Machine-learning estimates, not calculations

According to surrogate r2SCAN, migration of the Ta_Si–V_Si pair in Si (neutral) has a migration barrier of 2.3 eV.

At the ML-predicted HSE06 level, indium substituting for strontium complexed with fluorine substituting for oxygen in tetragonal SrTiO3 (space group I4/mcm) shows a binding energy Eb (F_O¹⁺ + In_Sr¹⁺ -> (F_O–In_Sr)²⁺, positive if bound) of -0.05 eV.

According to ML-predicted HSE06, Sb on B's site next to Sr on B's site in cubic BAs (space group F-43m) (remark: shallow levels aren't counted) has a trap level Et − Ev (0/1+) of 1.48 eV.

According to estimated HSE06, P on S's site next to interstitial Cr in zinc-blende ZnS (space group F-43m) has a binding energy Eb (neutral pair from neutral constituents, positive if bound) of 2.44 eV.

According to ML-estimated HSE06, an interstitial beryllium atom complexed with nitrogen substituting for oxygen in alpha-Al2O3 (space group R-3c) has a binding energy Eb (N_O⁰ + Be_i²⁺ -> (N_O–Be_i)²⁺, positive if bound) of 0.3 eV.

According to ML-predicted HSE06, Ga on O's site next to La on Zr's site in monoclinic ZrO2 (space group P21/c) (remark: shallow levels aren't counted) has a trap depth Ec − Et (2+/4+) of 2.92 eV.

According to estimated HSE06, an interstitial fluorine atom complexed with sulfur substituting for oxygen in cubic In2O3 has a binding energy Eb (S_O²⁺ + F_i¹⁻ -> (S_O–F_i)¹⁺, positive if bound) of 1.32 eV.

At the ML-predicted HSE06 level, phosphorus substituting for hafnium complexed with carbon substituting for oxygen in baddeleyite-type HfO2 (remark: shallow levels aren't counted) shows a trap level Et − Ev (1−/3+) of 3 eV.

According to ML-estimated HSE06, an interstitial lithium atom complexed with an interstitial beryllium atom in cubic BN (remark: shallow levels aren't counted) has a trap level Et − Ev (0/1+) of 5.47 eV.

According to estimated HSE06, an interstitial chromium atom complexed with lithium substituting for gallium in GaN has a binding energy Eb (Li_Ga¹⁻ + Cr_i²⁺ -> (Li_Ga–Cr_i)¹⁺, positive if bound) of 3.63 eV.

According to surrogate HSE06, an interstitial copper atom complexed with fluorine substituting for oxygen in rutile SnO2 (remark: shallow levels aren't counted) has a trap level Et − Ev (0/2+) of 2.79 eV.

According to ML-predicted r2SCAN, interstitial tantalum (Ta_i) diffusion in Ge (neutral) has a migration barrier of 1.84 eV.